Estimates from a network trained on simulations:

When Lu$_{2}$Co$_{15}$Ru$_{2}$ [Cm, monoclinic] is calculated with ML-r²SCAN, the shear modulus is 69 GPa.
When amorphous (SnO$_{2}$)$_{0.802}$(Al$_{2}$O$_{3}$)$_{0.096}$(Ta$_{2}$O$_{5}$)$_{0.034}$(ZnO)$_{0.068}$ is calculated with ML-r2SCAN+rVV10 (remark: a learned potential made the glass), the density is 6.3 g/cm³.
We ran ML-r²SCAN on PdInCr$_{2}$O$_{8}$·2H$_{2}$O [C2/m, monoclinic] and found that its hole mass is 7 m_e.
We ran ML-r²SCAN on a largely disordered Lu$_{3}$Ta/Al$_{2}$O$_{3}$ gate stack (remark: a learned potential made the glass; this method failed a lab check) and found that its effective work function is 3.3 eV.